Estimates, from a fitted model

For each compound: ML-estimated Debye temperature [K]; ML-estimated volume per atom [Å³ per atom]; ML-estimated formation energy [eV/atom]; ML-estimated thermal conductivity [W/(cm K)]; ML-estimated melting temperature [kelvins]
Ce2Ir3B5 335, 13.31, -0.73, 0.085, 2005
AuPd4Lu 247, 16.49, -0.58, 0.334, 1751
TmSc5Se8S 283, 23.4, -1.93, 0.0156, 1701
YGeP 380, 20.5, -1.10, 0.134, 1683
Ni3Li2B (No. 212) 383, 10.78, -0.22, 0.299, 1235
La5Sb3Te8 218, 31.9, -1.41, 0.086, 1628
Pt2InZr (No. 225) 192, 17.65, -0.88, 0.099, 1949
SnZnS2 246, 22.3, -0.67, 0.0174, 1007